{"compound": "cubic YSb (100) with a hexagonal Nb2AlC (0001) overlayer", "method": "ML-r2SCAN+rVV10", "CPD [eV]": 0.74}
{"compound": "P63/mmc Ti2AlC(0001) on C2/c Ta6S(10-1)", "method": "ML-r2SCAN+rVV10", "CPD [eV]": 0.89}
{"compound": "L21 Co2MnAl (110) with an α-Pt2Si (112) overlayer, fit 2", "method": "ML-r2SCAN+rVV10", "CPD [eV]": 0.56}
{"compound": "rock-salt TbTe (100) with a tetragonal W2B (211) overlayer", "method": "ML-r2SCAN+rVV10", "CPD [eV]": 1.69}
{"compound": "tetragonal MoO2 (001) with a hexagonal PtSn (10-11) overlayer", "method": "ML-r2SCAN+rVV10", "CPD [eV]": 0.51}
{"compound": "cubic LaS (100) with a tetragonal Hf5Te4 (110) overlayer", "method": "ML-r2SCAN+rVV10", "CPD [eV]": 1.47}
{"compound": "fcc Co (100) with a hexagonal SrPd5 (0001) overlayer", "method": "ML-r2SCAN+rVV10", "CPD [eV]": 0.71}
{"compound": "fcc Au (100) with an orthorhombic RuB2 (001) overlayer, fit 4", "method": "ML-r2SCAN+rVV10", "CPD [eV]": -1.51}
{"compound": "cubic CoSi2 (110) with a MoSi2-type TaNi2 (001) overlayer, fit 2", "method": "ML-r2SCAN+rVV10", "CPD [eV]": 0.17}
{"compound": "I4/mmm In(101) on Im-3m Nb(110)", "method": "ML-r2SCAN+rVV10", "CPD [eV]": -0.70}
{"compound": "L10 NbIr (110) with a tetragonal Sn (100) overlayer", "method": "ML-r2SCAN+rVV10", "CPD [eV]": -0.49}
{"compound": "Fddd TiGe2(010) on P63/mmc Ru(10-10)", "method": "ML-r2SCAN+rVV10", "CPD [eV]": -0.22}